Estimates, from a fitted model

# ML-estimated shear modulus [GPa]; ML-estimated bulk modulus [gigapascals]; ML-estimated formation enthalpy [eV/atom]; ML-estimated volume per atom [Å³/atom]; ML-estimated θ_D [K]
Zn0.74Fe0.18Cd0.008Mg0.072Al1.99O4 | 101, 210, -3.1, 9.59, 740
Cu3Bi | 31.2, 90, 0.06, 15.75, 220
I4/mmm MgCoNiAs2 | 42.6, 90, -0.42, 14.94, 300
Ga2Fe3Si3O12 | 82, 170, -2.4, 9.87, 620
La2SnPbO6 | 54, 130, -2.7, 15.18, 350
Nb2.97Ge1.03 | 74, 170, -0.29, 17.18, 300
LiSbF4 | 14.3, 24, -2.7, 14.06, 260
Cd6GeH4O14Si2 | 31.2, 90, -1.8, 11.82, 340
Y3Mn8Si4 | 66, 100, -0.52, 16.18, 420
Cd0.98Zn0.02SnAs2 | 25.2, 57, -0.15, 27.7, 230
As2Ge2O10P3Y | 26.5, 42, -2.1, 15.53, 340
Ca(HS)2 | 11.6, 21, -1.1, 18.38, 280
Nb0.9N0.1C0.98 | 211, 310, -0.68, 10.72, 800
Ti2.7Sc0.3Al1.1C1.8 | 115, 150, -0.79, 13.34, 710
Mn2Si | 96, 150, -0.33, 11.91, 550
Yb2Al2B3 | 71, 120, -0.45, 14.20, 410
Ga0.08Se0.92 | 9.5, 16, -0.11, 28.1, 160
CeCu2Sn2 | 38.1, 79, -0.46, 20.9, 250
Ti0.72Ga0.28 | 57, 120, -0.32, 16.45, 430
F3SrTl | 18.2, 40, -3.1, 19.28, 210
ZrMoRe0.85Se0.15 | 75, 220, -0.32, 17.69, 300
K0.98Na0.02B5.67 | 94, 130, -0.15, 10.83, 840
Ca5Sb4 | 22.1, 44, -1.1, 30.1, 230
C2/m Zr2Ni3MoSe9 | 29.5, 54, -0.9, 20.0, 240
ZrB1.8912Te0.0788 | 202, 220, -1.0, 10.69, 820
Al0.8Mn0.2Si | 69, 110, -0.15, 15.70, 590
Si2C6N6O7 | 8.5, 16, -0.8, 17.38, 280
orthorhombic Ca2Mn0.4Ni0.6GaO5.05 (Pnma, orthorhombic) | 59, 130, -2.5, 11.92, 480
FeMo | 97, 250, 0.02, 13.24, 430
Cu12Al14O33 | 84, 170, -2.4, 9.55, 620
Ti4SnO3 | 74, 170, -2.2, 12.57, 450
Al0.8Co6.32Ir0.044W0.836 | 99, 210, -0.09, 11.60, 450